Surrogate-model predictions

{"formula": "gallium mononitride", "case": "vacancy–I complex (VGa–IN)", "xc": "ML-DFT-HSE06", "remark": "shallow levels aren't counted", "trap level Et − Ev (0/-) [eV]": 1.83}